Calculated results with some random noise added

approximate HSE06 run on Si2N2O [Cmc21], vacancy of O next to a vacancy of O (remark: v_O–v_O(+4) may not be converged) finished: Eb for v_O^{+2} + v_O^{+2} -> (v_O-v_O)^{+4} (positive = bound) = -1.75 eV
approximate HSE06 run on alpha-Al2O3 [R-3c], C on O's site next to F on O's site finished: Eb for C_O^{-2} + F_O^{-1} -> (C_O-F_O)^{-3} (positive = bound) = 0.35 eV
approximate HSE06 run on zincite (zinc monoxide), copper-zinc pair (Cu_Zn–Zn_i) finished: Eb for Cu_Zn^{0} + Zn_i^{+2} + e⁻ -> (Cu_Zn-Zn_i)^{+1} (positive = bound) = 1.93 eV
approximate HSE06 run on hexagonal gallium mononitride, lithium-fluorine pair (Li_Ga–F_i) (remark: Li_Ga–F_i can rearrange into a lower defect; F_i can rearrange into a lower defect) finished: Eb for Li_Ga^{-2} + F_i^{-1} -> (Li_Ga-F_i)^{-3} (positive = bound) = -0.58 eV